# Neural-network predictions for known or invented materials (not calculations)

With ML-r2SCAN+rVV10, we obtain for a-Bi-Si-O (cation ratio Bi:Si = 65:35) (remark: a learned potential made the glass) a Young's modulus of 53 GPa. With ML-r2SCAN+rVV10, we obtain for a-Si-Nb-B-O (cation ratio Si:Nb:B = 43:36:21) (remark: a learned potential made the glass) a Young's modulus of 52.4 GPa. With ML-r2SCAN+rVV10, we obtain for amorphous Nb58Si27Al15 oxynitride with 88% N (remark: a learned potential made the glass) a Young's modulus of 171 GPa. Calculations on a-Sn-Mg-Ga-O (cation ratio Sn:Mg:Ga = 62:21:17) with ML-r2SCAN+rVV10 (remark: a learned potential made the glass) yield a Young's modulus of 130 GPa. Calculations on amorphous Si57Zn22Al21 oxide with ML-r2SCAN+rVV10 (remark: a learned potential made the glass) yield a Young's modulus of 75 GPa. With ML-r2SCAN+rVV10, we obtain for amorphous Y92P8 oxide (remark: a learned potential made the glass) a Young's modulus of 109 GPa. With ML-r2SCAN+rVV10, we obtain for a-Si21.8Ca12.2Al8O38.9N19.2 (remark: a learned potential made the glass) a Young's modulus of 112 GPa. With ML-r2SCAN+rVV10, we obtain for a-Ti-Al-Hf-O (cation ratio Ti:Al:Hf = 58:37:5) (remark: a learned potential made the glass) a Young's modulus of 141 GPa. Calculations on amorphous In62Zn27Ga11 oxide with ML-r2SCAN+rVV10 (remark: a learned potential made the glass) yield a Young's modulus of 106 GPa. Calculations on Ti-As-Ga metallic glass (21 at.% As and 15 at.% Ga, balance Ti) with ML-r2SCAN+rVV10 (remark: a learned potential made the glass) yield a Young's modulus of 124 GPa. With ML-r2SCAN+rVV10, we obtain for amorphous Al97Sr3 oxide (remark: a learned potential made the glass) a Young's modulus of 156 GPa. Calculations on amorphous Zr80Al20 oxynitride with 49% N with ML-r2SCAN+rVV10 (remark: a learned potential made the glass) yield a Young's modulus of 153 GPa. Calculations on a-Al16.7La14.7Si8.4O53N7.2 with ML-r2SCAN+rVV10 (remark: a learned potential made the glass) yield a Young's modulus of 97 GPa. Calculations on a-As-Te-Se-Ge (27 at.% Te, 23 at.% Se and 21 at.% Ge, balance As) with ML-r2SCAN+rVV10 (remark: a learned potential made the glass) yield a Young's modulus of 21.0 GPa. With ML-r2SCAN+rVV10, we obtain for a-Sn-Ga-P-Zn-O (cation ratio Sn:Ga:P:Zn = 57:29:10:4) (remark: a learned potential made the glass) a Young's modulus of 116 GPa. With ML-r2SCAN+rVV10, we obtain for a-C-Si-H-Ta (31 at.% Si, 19 at.% H and 12 at.% Ta, balance C, 2.119 g/cc) (remark: a learned potential made the glass) a Young's modulus of 142 GPa. Calculations on a-ITZO (In:Zn:Sn = 44:40:16) with ML-r2SCAN+rVV10 (remark: a learned potential made the glass) yield a Young's modulus of 107 GPa. With ML-r2SCAN, we obtain for amorphous Fe86B9Si5 (remark: a learned potential made the glass; the modulus is about 15% above a fully relaxed glass's) a Young's modulus of 155 GPa. Calculations on Co-Ni-Si metallic glass (38 at.% Ni and 19 at.% Si, balance Co) with ML-r2SCAN (remark: a learned potential made the glass; the modulus is about 15% above a fully relaxed glass's) yield a Young's modulus of 148 GPa. Calculations on a-B-Si-Zn-P-O (cation ratio B:Si:Zn:P = 55:26:14:5) with ML-r2SCAN+rVV10 (remark: a learned potential made the glass) yield a Young's modulus of 40.2 GPa. With ML-r2SCAN+rVV10, we obtain for a-Zr-Si-Al-Hf-O (cation ratio Zr:Si:Al:Hf = 60:26:9:5) (remark: a learned potential made the glass) a Young's modulus of 116 GPa. Calculations on amorphous W69Ni11Nb14Mo6 with ML-r2SCAN (remark: a learned potential made the glass; the modulus is about 15% above a fully relaxed glass's) yield a Young's modulus of 196 GPa. With ML-r2SCAN+rVV10, we obtain for a-Ta-Hf-La-O (cation ratio Ta:Hf:La = 83:10:7) (remark: a learned potential made the glass) a Young's modulus of 93 GPa. With ML-r2SCAN, we obtain for amorphous Zr60B26Cu7Ti7 (remark: a learned potential made the glass; the modulus is about 15% above a fully relaxed glass's) a Young's modulus of 102 GPa. With ML-r2SCAN+rVV10, we obtain for a-Sn-Se-As (36 at.% Se and 19 at.% As, balance Sn) (remark: a learned potential made the glass) a Young's modulus of 31.4 GPa. Calculations on Zr-Ni-Si metallic glass (43 at.% Ni and 9 at.% Si, balance Zr) with ML-r2SCAN (remark: a learned potential made the glass; the modulus is about 15% above a fully relaxed glass's) yield a Young's modulus of 97 GPa. Calculations on amorphous Co68Hf29Mo3 with ML-r2SCAN (remark: a learned potential made the glass; the modulus is about 15% above a fully relaxed glass's) yield a Young's modulus of 135 GPa. With ML-r2SCAN, we obtain for Zr-Al-Y metallic glass (34 at.% Al and 22 at.% Y, balance Zr) (remark: a learned potential made the glass; the modulus is about 15% above a fully relaxed glass's) a Young's modulus of 79 GPa. With ML-r2SCAN, we obtain for Ir-B-Nb metallic glass (13 at.% B and 5 at.% Nb, balance Ir) (remark: a learned potential made the glass; the modulus is about 15% above a fully relaxed glass's) a Young's modulus of 179 GPa. With ML-r2SCAN+rVV10, we obtain for a-Si20.7Mg13.1B6O53.6N6.6 (remark: a learned potential made the glass) a Young's modulus of 89 GPa. Calculations on a-La-S-Te (45 at.% S and 8 at.% Te, balance La) with ML-r2SCAN+rVV10 (remark: a learned potential made the glass) yield a Young's modulus of 51.5 GPa. With ML-r2SCAN+rVV10, we obtain for a-Zr-Ti-Ta-O (cation ratio Zr:Ti:Ta = 47:45:8) (remark: a learned potential made the glass) a Young's modulus of 128 GPa.